Estimates from a network trained on simulations (not calculations)

compound; symmetry; system; functional; remark; result
AlMgAgSe3; #8; -; ML-DFT-r2SCAN; -; electronic permittivity by r2SCAN 5.45
C14H8PdN5; C2/c; (11-1) surface, from the bulk band edges; ML-DFT-HSE06; -; ionization potential 6.55 eV
monocalcium silicate (CaSiO3); #15; Cl interstitial defect (Cl_{i}); an ML model of the study of a defect (r2SCAN, against HSE06's band edges); further charges may be stable; defect's formation energy in mid-gap, under the growth that favours it 1.72 eV
Li2CN2(101) contacted by TaO2(110); -; -; ML-r2SCAN+rVV10 with HSE06 band edges; this method failed a lab check; electron barrier 2.21 eV
Zr2Se2S; #156; Zr–Se antisite pair, charge: 0; ML-DFT-r2SCAN; -; energy to exchange two nearby atoms 7.55 eV
Hf2B; #194; interstitial B (B_{i}) diffusion, path: the easiest; ML-r2SCAN on a learned potential's paths; -; migration barrier 0.78 eV
Sr2CaIrO6; Fm-3m; -; ML-DFT-r2SCAN; -; predicted band gap 0.47 eV
CdTiTaScO7; #82; -; ML-DFT-HSE06; -; electronic permittivity 4.90
Ag2PdCr2S6; P-1; -; ML-DFT-r2SCAN; -; hole mass 1.49 m_e
Fm-3m YH2(110) on P63mc AlN(11-20), fit 2; -; -; ML-r2SCAN+rVV10 with HSE06 band edges; this method failed a lab check; electron barrier 2.11 eV
Hg6Ba(102); #123; -; ML-DFT-r2SCAN; -; work function 3.43 eV
Pd8IrAgCu2Co2Sc6; #160; -; ML-DFT-r2SCAN; -; predicted band gap 0.00 eV
Hf14ZrWO32; P1; (1-24) surface, from the bulk band edges; ML-DFT-HSE06; -; ionization potential 5.05 eV
Sr6CuAu2; Pnnm; Au and Sr on each other's sites, charge: 0; ML-DFT-r2SCAN; -; energy to exchange two nearby atoms 2.10 eV
PdSn3N3F5; #4; -; ML-DFT-r2SCAN; -; static permittivity 10.4
Mg5CdS6; C2/m; N on S's site; ML-r2SCAN with HSE06 band edges; further charges may be stable; transition level above valence band (0/-1) 0.41 eV
InGaAs (In content 50%)/AlAs interface, (110) orientation, at the in-plane lattice constant of GaAs; -; -; ML-HSE06+SOC; this method failed a lab check; hole barrier from the first layer into the second 0.79 eV
RhF3(01-12) deposited on monoclinic ZrO2(111); -; -; ML-r2SCAN+rVV10; this method failed a lab check; work of separation 1.81 J/m²
amorphous Al86Mg12In2 oxynitride with 13% N; -; -; ML-r2SCAN+rVV10; a learned potential made the glass; formation energy -2.89 eV/atom
Sr2Si(001) contacted by YPt2(110); -; -; ML-r2SCAN+rVV10 with HSE06 band edges; this method failed a lab check; electron barrier 0.50 eV
Ga2AuY5(101); #140; -; ML-DFT-r2SCAN; -; surface energy 1.17 J/m²
K(110) on TeO2(100) (paratellurite structure); -; -; ML-r2SCAN+rVV10 with HSE06 band edges; -; electron barrier 1.21 eV
Cu2Pt4Ca3; #12; -; ML-DFT-r2SCAN; -; shear modulus 35.3 GPa
HfGe2O4; #14; -; ML-r2SCAN+rVV10; -; shear modulus 37.4 GPa